# Neural-network predictions for possibly hypothetical materials

| Formula | Space group | System | Functional | Result |
|---|---|---|---|---|
| Np3Pd12ThSe16 (211) | Fm-3, no. 202 | - | an ML model of the study of adsorption in HSE06+D4 (starting from r2SCAN+rVV10's structures) | hydrogen adsorption energy E_ads at the HSE06-D4 level -0.24 eV |
| Y3RuSb4 (10-13) | P-3m1, no. 164 | - | ML-RPBE | oxygen adsorption energy calculated with the RPBE functional -1.11 eV |
| SmLu4C3N | Cm | (40-1) surface | ML-RPBE | sulfur adsorption energy calculated with the RPBE functional -2.93 eV |
| Sr5In5Pb (0001) | P-6m2, no. 187 | - | an ML model of the study of adsorption in HSE06 (starting from r2SCAN's structures) | E_ads of CO (HSE06) -0.63 eV |
| PdPt4Au (001) | C2/m, no. 12 | - | an ML model of the study of adsorption in HSE06 (starting from r2SCAN+rVV10's structures) | HSE06 adsorption energy of C 4.45 eV |
| Hf8BC3N4 (01-12) | R-3m, no. 166 | - | an ML model of the study of adsorption in HSE06+D4 (starting from r2SCAN's structures) | nitrogen adsorption energy E_ads at the HSE06-D4 level -1.02 eV |
| ScIn2 (130) | Cmmm, no. 65 | - | ML-RPBE | RPBE Ead(OH) -1.63 eV |
| CsCl-type iron monosilicide (110) | - | - | ML-RPBE | oxygen adsorption energy calculated with the RPBE functional -0.04 eV |
| Ti3N (11-23) | R-3c, no. 167 | - | an ML model of the study of adsorption in HSE06+D4 (starting from r2SCAN's structures) | oxygen adsorption energy E_ads at the HSE06-D4 level -3.85 eV |
| Ni7Cu6Ga2 | Fd-3m | (110) surface | an ML model of the study of adsorption in HSE06 (starting from r2SCAN's structures) | HSE06 adsorption energy of H -0.83 eV |
| Gd2Mn3Rh (10-11) | P63/mmc, no. 194 | - | ML-RPBE | oxygen adsorption energy calculated with the RPBE functional -2.34 eV |
| ZrNiGa (121) | Pbca, no. 61 | - | ML-RPBE | hydrogen adsorption energy calculated with the RPBE functional -0.83 eV |
| Y7S10 | Cc | (100) surface | ML-RPBE | nitrogen adsorption energy calculated with the RPBE functional -0.46 eV |
| YV2 (103) | I4/mmm, no. 139 | - | ML-RPBE | hydrogen adsorption energy calculated with the RPBE functional -0.88 eV |
| Cr3Ir7PdN19 (111) | P42/mcm, no. 132 | - | an ML model of the study of adsorption in HSE06 (starting from r2SCAN+rVV10's structures) | E_ads of CO (HSE06) -1.93 eV |
| Sr3MgRh3 (130) | Cmcm, no. 63 | - | ML-BEEF-vdW, on RPBE's structures | O adsorption energy (BEEF-vdW) -1.55 eV |
| Hf2YB | P63/mmc | (0001) surface | an ML model of the study of adsorption in HSE06+D4 (starting from r2SCAN's structures) | oxygen adsorption energy E_ads at the HSE06-D4 level -3.85 eV |
| Cu4RuN3 (010) | Cmmm, no. 65 | - | an ML model of the study of adsorption in HSE06 (starting from r2SCAN's structures) | E_ads of CO (HSE06) -0.97 eV |
| GdYH2(H2) | Cm, no. 8 | (010) slab | an ML model of the study of adsorption in HSE06 (starting from r2SCAN's structures) | HSE06 adsorption energy of H -0.58 eV |
| HgLi2O4 (100) | Fd-3m, no. 227 | - | ML-RPBE | RPBE Ead(CO) -0.61 eV |
| EuIrAg3 (110) | Cmcm, no. 63 | - | an ML model of the study of adsorption in HSE06+D4 (starting from r2SCAN's structures) | sulfur adsorption energy E_ads at the HSE06-D4 level -2.06 eV |
| Sr3Fe4Ge4 | I-43m | (110) surface | ML-r2SCAN meta-GGA | adsorption energy of NH3 calculated with the r²SCAN functional -0.90 eV |
| NbV5Ga2 (100) | Pbam, no. 55 | - | ML-RPBE | RPBE Ead(OH) -1.81 eV |
| ZrNi2Sn2 (112) | P4/nmm, no. 129 | - | ML-RPBE | RPBE Ead(CO) -1.69 eV |
| Yb2Ga4SiGe2Au (101) | I-42m, no. 121 | - | ML-RPBE | RPBE Ead(NH2) -0.56 eV |
| CaTi4VC4N2 | P-3m1 | (10-14) surface | an ML model of the study of adsorption in HSE06 (starting from r2SCAN's structures) | HSE06 adsorption energy of O -0.25 eV |
| Co2Pd8Pt | C2/m | (20-1) surface | ML-RPBE | hydrogen adsorption energy calculated with the RPBE functional -0.35 eV |
| AlRuP (111) | F-43m, no. 216 | - | ML-r2SCAN meta-GGA | H adsorption energy (r2SCAN) -0.50 eV |
| CaMg6Zn4 | P-6m2 | (11-20) surface | ML-RPBE | chlorine adsorption energy calculated with the RPBE functional -2.14 eV |
| ScRu2Sb (110) | Fm-3m, no. 225 | - | ML-r2SCAN meta-GGA | O adsorption energy (r2SCAN) -1.19 eV |
| Hf2Rh3In (001) | P4/mmm, no. 123 | - | ML-r2SCAN meta-GGA | adsorption energy of H2O calculated with the r²SCAN functional -0.37 eV |
| FeWO4 | Pbcn | (001) surface | ML-RPBE | hydrogen adsorption energy calculated with the RPBE functional 0.24 eV |